Neural-network predictions for real and hypothetical materials (not calculations).

Compound & Space group & Method & Result \\
\hline
I4/mmm ZrAl3(001) on F-43m AlSb(111)B & - & ML-r2SCAN+rVV10 & closest atomic contact across the interface 2.7 Å \\
Ag3Zn2 & Fdd2, orthorhombic & ML-r²SCAN & estimated band gap with SOC 0.0 eV \\